These calculated values have been blurred a little, so none is exact.

The approximate r2SCAN meta-GGA result for the lowest energy found relative to the nearest-neighbour configuration for defects 3.23 Å apart in charge state +3 of a pair made of In on the Zn site and a missing O atom in zinc oxide ZnO is -0.5 eV.
If you need the VBO (Ba2OTe relative to Sc2S3) for tetragonal Ba2OTe(001)/orthorhombic Sc2S3(001), approximate r²SCAN+rVV10 with HSE06 band edges gives 0.8 eV.
When a pair made of Ti on the Hf site and Y on the Zr site in monoclinic ordered Hf0.5Zr0.5O2 (Pc, ordered alloy) is treated with approximate PBE0, the (2−/−) double acceptor level above the valence band is 4.63 eV.
Approximate r2SCAN meta-GGA predicts the highest solute-jump saddle-point energy Esp for As migration by the vacancy mechanism in NiSi (Pnma, orthorhombic, on Si's site, paired with a vacancy of Si) to be about 1.05 eV.
